ordered Mg0.125Zn0.875O (space group P3m1) by ML-r2SCAN+rVV10 → total (electronic + ionic) dielectric constant 8
YOF (space group R-3) by ML-DFT (r2SCAN) → total (electronic + ionic) dielectric constant 11
LaMgZn4S4O2 (space group P3m1) by ML-r2SCANh → total (electronic + ionic) dielectric constant 12
BeGaTiN3 (space group P-1) by ML-DFT (r2SCAN) → total (electronic + ionic) dielectric constant 16
Ba4SrFeW2O12 (space group P2/m) by ML-r2SCAN, with HSE06's ε∞ → total (electronic + ionic) dielectric constant 32
Tl6SeBr4 (space group P4/mnc) by ML-r2SCAN and r2SCAN+rVV10 → total (electronic + ionic) dielectric constant 20
ZnPbTa2O8 (zinc lead tantalum oxide) (space group P2) by ML-hybrid DFT (HSE06) → total (electronic + ionic) dielectric constant 26
CdPbTeO6 (space group P321) by ML-DFT (r2SCAN) → total (electronic + ionic) dielectric constant 13
NpMoO6 (neptunium molybdenum oxide) (space group R-3) by ML-r2SCAN+U, with HSE06's ε∞ → total (electronic + ionic) dielectric constant 71
K3PrP2O8 (space group P2_1/m) by ML-r2SCAN0 → total (electronic + ionic) dielectric constant 8
La4Si2O7Te3 (space group I4_1/amd) by ML-DFT (r2SCAN) → total (electronic + ionic) dielectric constant 19
Li6Be3(BO3)4 (space group R3c) by ML-DFT (r2SCAN) → total (electronic + ionic) dielectric constant 5.7
Ta4Nb2O15 (tantalum niobium oxide) (space group R32) by ML-r2SCAN and r2SCAN+rVV10 → total (electronic + ionic) dielectric constant 25
Ga2SrS2Se2 (space group Cccm) by ML-r2SCAN and r2SCAN+rVV10 → total (electronic + ionic) dielectric constant 9
CsRbCuAs (space group Pmn21) by ML-DFT (r2SCAN) → total (electronic + ionic) dielectric constant 12
ZnGa2ZrN4 (zinc gallium zirconium nitride) (space group Pc) by ML-DFT (r2SCAN) → total (electronic + ionic) dielectric constant 12
Ti15PtS24O8 (space group Pnma) by ML-DFT (r2SCAN) → total (electronic + ionic) dielectric constant 42
Mg6MnS8 (magnesium manganese sulfide) (space group Fm-3m) by ML-r2SCAN and HSE06 → total (electronic + ionic) dielectric constant 13
PbHg2F6 (lead mercury fluoride) (space group P321) by ML-DFT (r2SCAN) → total (electronic + ionic) dielectric constant 19
Ni4B9N9Br8 (space group P3m1) by ML-DFT (r2SCAN) → total (electronic + ionic) dielectric constant 7
Li10Zn4O9 (lithium zinc oxide) (space group P4_2/nmc) by ML-DFT (r2SCAN) → total (electronic + ionic) dielectric constant 9
Rb2AgSnBr5 (rubidium silver tin bromide) (space group Cmc2_1) by ML-r2SCAN and r2SCAN+rVV10 → total (electronic + ionic) dielectric constant 13
Lu3Ga5O12 (lutetium gallium oxide) (space group Ia-3d) by ML-DFT (r2SCAN) → total (electronic + ionic) dielectric constant 14
ordered Sr0.75Ca0.25Se (space group Cmme) by ML-r2SCAN and r2SCAN+rVV10 → total (electronic + ionic) dielectric constant 11